# A fitted model's guesses

Compound & Symmetry & Case & Theory & Result \\
\hline
MnFeCo$_{2}$ & P4/mmm, No. 123 & - & an ML model of the bands' velocities (r2SCAN, with PBEsol's spin-orbit correction) & intraband plasma energy at the r2SCAN level 4.59 eV \\
K$_{4}$NaCuO$_{2}$S & P4/mmm, No. 123 & (110) surface, from the bulk band edges & ML-r2SCAN & E$_{vac}$ − E$_{VBM}$ 1.97 eV \\
Mn$_{3}$ScN$_{4}$ & Pm$\bar{3}$m, No. 221 & neutral N vacancy defect, nitrogen-rich environment & ML-r2SCAN & formation energy E$_{f}$ 0.66 eV \\
CrP$_{2}$ on top of BeTe(001) & - & - & ML-r2SCAN & specific interfacial energy 1.42 J/m2 \\